Estimated by a model fitted to DFT

| Formula | Functional | Remark | Work of separation W_sep [J m-2] |
|---|---|---|---|
| cubic TaC (100) grown on vacancy-ordered double perovskite Cs₂ZrCl₆ (100) | ML-predicted r2SCAN+rVV10 | this method failed a lab check: work of separation | 0.26 |
| CsCl-type PrMg (110) grown on orthorhombic LaFeO₃ (100) | ML-predicted r2SCAN+rVV10 | this method failed a lab check: work of separation | 2.47 |
| A15 Nb₃Te (111) grown on orthorhombic RuP₂ (010) | ML-predicted r2SCAN+rVV10 | this method failed a lab check: work of separation | 3.19 |
| bct In (101) grown on hexagonal LiPd (101̄0) | ML-predicted r2SCAN+rVV10 | - | 2.63 |
| Pm-3m TiIr3(110) on I-42m Zr3GeO8(001) | ML-predicted r2SCAN+rVV10 | this method failed a lab check: work of separation | 2.22 |
| interface between Pt (111) and MoN (101̄0) | ML-predicted r2SCAN+rVV10 | this method has passed no lab check, and failed one on pairs that react | 2.66 |
| wurtz-stannite AgCd₂GaS₄ (100) grown on monoclinic ZrO₂ (111̄) | ML-predicted r2SCAN+rVV10 | - | 0.71 |
| P6/mmm LaCu2(0001) on Cmcm HfSi2(010) | ML-predicted r2SCAN+rVV10 | - | 3.26 |
| P63/mmc Zr2InN(0001) on R-3c NaNO3(0001) | ML-predicted r2SCAN+rVV10 | this method failed a lab check: work of separation | 4.1 |
| orthorhombic Fe₃C (110) grown on hexagonal WS₂ (0001) | ML-predicted r2SCAN+rVV10 | this method failed a lab check: work of separation | 0.75 |
| hexagonal ZnO (0001)B grown on cubic RbCl (100) | ML-predicted r2SCAN+rVV10 | - | 0.82 |
| layered hexagonal MgMoN₂ (101̄2) grown on tetragonal CdGeAs₂ (100) | ML-predicted r2SCAN+rVV10 | - | 1.15 |
| cubic LuRh₂ (111) grown on orthorhombic Cs₂P₃ (111) | ML-predicted r2SCAN+rVV10 | this method failed a lab check: work of separation | 1.27 |
| cubic CuBr (110) grown on orthorhombic Ca₂SnO₄ (101) | ML-predicted r2SCAN+rVV10 | - | 0.73 |
| orthorhombic Ba₂In₂O₅ (100) grown on cubic InP (110) | ML-predicted r2SCAN+rVV10 | - | 2.19 |
| hexagonal AlN (0001)A grown on 6H SiC (0001)A | ML-predicted r2SCAN+rVV10 | - | 4.97 |
| F-43m ZnSe(100) on Fm-3m NaBr(100) | ML-predicted r2SCAN+rVV10 | - | 0.43 |
| rhombohedral PdCoO₂ (0001) grown on cubic SrPd₂ (111) | ML-predicted r2SCAN+rVV10 | - | 3.4 |
| trigonal IrGe₄ (0001) grown on B1 NdTe (100) | ML-predicted r2SCAN+rVV10 | - | 1.59 |
| oP₁₀-CrB₄ (001) grown on tetragonal V₃B₂ (100) | ML-predicted r2SCAN+rVV10 | - | 5.69 |
| Fm-3m Au(100) on Fd-3m LuIr2(100) | ML-predicted r2SCAN+rVV10 | - | 3.47 |
| cubic TaIr₃ (110) grown on cubic Cu₃VS₄ (110) | ML-predicted r2SCAN+rVV10 | this method failed a lab check: work of separation | 2.61 |
| cubic SiC₂N₄ (110) grown on α-CaF₂ (110) | ML-predicted r2SCAN+rVV10 | - | 0.4 |
| tetragonal Ta₂B (001) grown on orthorhombic In₄Se₃ (010) | ML-predicted r2SCAN+rVV10 | this method failed a lab check: work of separation | 1.9 |